Estimated by a model fitted to DFT

estimated r2SCAN+rVV10 predicts that P213 CoSi(111) on a 6H SiC(0001)A substrate (remark: this method failed a lab check: work of separation) has an interfacial work of separation of 5.12 J m-2. estimated r2SCAN+rVV10 predicts that Ima2 Sr2In2O5(100) on a F-43m InP(110) substrate has an interfacial work of separation of 2.13 J m-2.